# Machine-learning estimates (not first-principles results)

ML-r²SCAN run on SbO(PO4) (No. 15) finished: phonon zero-point energy EZP = 93 meV per atom
ML-r2SCAN+rVV10 shifted to the HSE06 gap run on Rb4Mg2Al2TeS9 (I4/m) finished: birefringence in the long-wavelength limit = 0.199
ML-r2SCAN+rVV10 shifted to the HSE06 gap run on CsHfSe2F (No. 194) finished: refractive index at 589 nm = 2.58
ML-r²SCAN run on V5GaGe3 (No. 156) finished: net spin moment = 0.001 μB per atom
ML-r2SCAN+rVV10 run on Cs12Sr2Ga2Te7 (P-3m1) finished: highest zone-center longitudinal optical phonon frequency = 164 1/cm
ML-r2SCAN+U run on HfCrO4 (No. 13), at 300 K finished: lattice component of thermal diffusivity = 2.29 mm²/s
ML-r²SCAN run on AgAu6Ga (No. 12) finished: mean atomic volume = 17.4 Å³/atom
ML-r²SCAN run on Y7Pd2S2 (No. 44) finished: cohesion energy = 5.03 eV per atom
ML-r²SCAN run on NAu4Bi (F-43m) finished: Fermi-level density of states = 0.235 per eV per atom
ML-r2SCAN + spin-orbit coupling run on ZnCeAg2Br8 (No. 2) finished: CB spin splitting = 0.0 meV
ML-r²SCAN run on LaPdCuGe2 (No. 119) finished: Debye sound velocity vD = 2.77 km/s
ML-r²SCAN run on Hf4Zr2NiSe2 (No. 189) finished: ΘD = 324 K